Machine-learning estimates for materials that may not exist (not first-principles results):

With ML-r2SCAN+rVV10, we obtain for Mn2CoB2 [Cmmm, #65] a modulus of rigidity (G) of 159 GPa.